Approximate values from a learned model (not first-principles results)

compound & symmetry & system & theory & remark & result \\
\hline
(310) BaNi2As2O8 surface & Im-3 & from the bulk band edges & ML-r2SCAN+U & - & ionization potential 7.23 eV \\
Sr8Ru2Ge & Imm2 & (010) surface & ML-DFT (r2SCAN) & - & work function 2.40 eV \\
YCu2/silicon(001) contact & - & - & ML-r2SCAN with HSE06 band edges & this method failed a lab check & electron barrier 0.17 eV \\
glassy gallium-silicon-tellurium (12 at.% Ga, 14 at.% Si and 74 at.% Te) & - & - & ML-r2SCAN+D3 & a learned potential made the glass & formation energy -0.03 eV/atom \\
MnZn2MoPd4Au8 & P4/mmm & - & ML-DFT (r2SCAN) & - & resistivity at 300 K 15.7 μΩ cm \\
amorphous Al74Ni17Ti9 oxide & - & - & ML-r2SCAN+rVV10 & a learned potential made the glass & formation energy -3.04 eV/atom \\
1L-SnSe/niobium diselenide interface & - & - & ML-r2SCAN+rVV10 with HSE06 band edges & this method failed a lab check & electron barrier 1.55 eV \\
V3Nb4AlO16 & Pmm2 & - & ML-r2SCAN+U & - & shear modulus 89 GPa \\
(111) Ta2I3 surface & Cm & - & an ML model of the study of adsorption in HSE06 (starting from r2SCAN's structures) & - & adsorption energy of O by HSE06 -0.15 eV \\
amorphous Ga0.6Y0.4O1.5 on Si & - & - & ML-r2SCAN with hybrid band edges & a learned potential made the glass; this method failed a lab check & electron barrier 0.45 eV \\
V2PtBaO8 & C2/m & - & ML-DFT (r2SCAN) & without LO-TO splitting & highest zone-center phonon 954 cm-1 \\
(201) InAgS2 surface & Cm & - & ML-DFT (r2SCAN) & - & ionization potential 5.87 eV \\